Rough figures, taken from calculations and perturbed at random.

Result for a defect pair of an O atom occupying a N lattice site and a Mg atom occupying an Al lattice site in aluminum nitride AlN, approximate r²SCAN level, binding energy (positive if they attract) (Mg_Al(-1) + O_N(+1) → Mg_Al–O_N(0)): 0.81 eV.
The table lists the approximate r²SCAN binding energy (positive if they attract) (Ta_Hf(-2) + Y_Hf(-1) → Ta_Hf–Y_Hf(-3)) for a defect pair of an Y atom occupying a Hf lattice site and a Ta atom occupying a Hf lattice site in hafnium oxide HfO₂ (Pca2₁) (remark: some electrons of Ta_Hf–Y_Hf(-3) may be the host's own) as about -0.21 eV.
Note on Cd on Ga's site next to a vacancy of P in zinc-blende GaP (F-43m) (remark: v_P can rearrange into a lower defect): binding energy (positive if they attract) (Cd_Ga(-1) + v_P(+1) → Cd_Ga–v_P(0)) with approximate HSE is 1.4 eV.
Note that the approximate HSE binding energy (positive if they attract) (Fermi level at mid-gap) for a defect pair of an Y atom occupying a Zr lattice site and a F atom occupying an O lattice site in baddeleyite (ZrO₂) is 0.11 eV.
Result for a defect pair of the H interstitial and a Se atom occupying an As lattice site in gallium arsenide GaAs, approximate r²SCAN level, binding energy (positive if they attract) (Se_As(+1) + H_i(+1) → Se_As–H_i(+2)): about -0.3 eV.
Question: For Al on Ga's site next to Li on Zn's site in InGaZnO4 (P2/m, an ordered alloy), what is the binding energy (positive if they attract) (Al_Ga(0) + Li_Zn(+1) → Al_Ga–Li_Zn(+1)) in approximate HSE? Answer: about -0.38 eV.
In this work, the binding energy (positive if they attract) (Li_Be(0) + Li_Be(+1) → Li_Be–Li_Be(+1)) for Li on Be's site next to Li on Be's site in wurtzite BeO (P63mc) at the approximate r²SCAN level is about 0.34 eV.
System: a defect pair of a Zr atom occupying an Al lattice site and a Si atom occupying an Al lattice site in alpha-Al₂O₃ (R3̄c) (remark: some electrons of Si_Al–Zr_Al(-4) may be the host's own; some electrons of Si_Al(-3) may be the host's own); functional: approximate HSE; binding energy (positive if they attract) (Fermi level at the conduction band's bottom): about 2.04 eV.
Applied to a defect pair of a Na atom occupying a Mg lattice site and a N atom occupying an O lattice site in magnesium oxide MgO, approximate PBE0 gives the binding energy (positive if they attract) (N_O(0) + Na_Mg(-1) → N_O–Na_Mg(-1)) as 0.0 eV.
In the approximate HSE description of a defect pair of a S vacancy and a Cl atom occupying a S lattice site in 2H-MoS₂ (remark: Cl_S–v_S(+1) has its parts in two layers), the binding energy (positive if they attract) (Fermi level at the valence band's top) is about -0.2 eV.
